Surrogate-model predictions for possibly hypothetical materials (not first-principles results)

Sc<sub>8</sub>RhPd<sub>2</sub> (C2/m) by ML-r²SCAN → plasma frequency 1.81 eV
β-Ba<sub>2</sub>TiO<sub>4</sub> (001)/cubic RbF (100) stack by ML-r2SCAN+rVV10 (remark: this method failed a lab check) → work of separation 0.48 J/m²